Estimates, from a fitted model

Columns: ML-estimated band-gap energy [eV]; ML-estimated enthalpy of formation ΔH_f [eV atom⁻¹]; ML-estimated thermal conductivity [W/mK]; ML-estimated static dielectric constant
Cs2AgBi0.6In0.4Br6 (space group Fm-3m) = 2.2 -1.3 0.31 12.0
Li0.5Rb0.5ZnF3 = 7.6 -2.9 3.0 8.2
Co2O3Se2Sm2 = 1.4 -2.2 2.4 19.2
HoNi0.9016Pd0.0184Sb = 0.13 -1.0 2.8 19.9
Ba2Li4Si3Se10 = 3.0 -1.3 0.9 10.2
K0.99Cs0.01H3C2S3 = 3.8 -0.26 1.6 5.8
Zn3NiC6N6Cl2O6 = 4.1 -0.66 2.2 4.65
Ba2Bi9Au6Se21I7 = 1.0 -0.41 0.35 22.9